Estimates, from a fitted model

Columns: ML-estimated total thermal conductivity [W/(m K)]; ML-estimated melting temperature [K]
AgNiRh₂S₆Sb | 1.21, 1137
HfP₁₂Os₄ (Im3̄, No. 204) | 6.5, 1828
MgSiN2Yb0.014Dy0.006O0.03 | 17.6, 2140
Gd₃AsS₅Br₂ | 0.91, 1331
NaHoSe2 | 2.72, 1730
K₂TeS₈ | 0.84, 593
CrGeSe3 | 2.78, 1134
P-62m Zr6CrTe2 | 7.4, 1965
La₁.₉₄Nd₀.₀₆Cu₂O₅ | 2.52, 1763
Tm₅P₃ | 9.9, 2300
Cs₃VSe₄ | 0.61, 1031
P21/c Si2H6C5S5 | 3.70, 469
CeTm₄CrO₉ | 2.27, 2414
CdSO4·2H2O | 1.29, 692
ZnCu₂TeO₁₂ (P3̄1m, No. 162) | 3.06, 683
In₄(P₂Te₆)₃ | 0.87, 762
BeAs | 12.6, 1432
Na2Ag4Se3 | 0.403, 1098
GaN₂ | 34.8, 1391
Sc₀.₉₁Yb₀.₀₉BO₃ | 12.5, 1959
RbCuBr₃ | 0.66, 707
MgAs₂Ge | 8.4, 1056
Ag3SbS4 | 0.487, 909
Rh₂Ge₀.₉Co₀.₁ | 6.3, 1536